Output of a DFT surrogate for known or invented materials.

With ML-r2SCAN+rVV10 with HSE06 band edges, we obtain for HfO2(110) (polar orthorhombic hafnia structure) covered by Cu3Au(111) a barrier height Φ_Bn of 2.91 eV.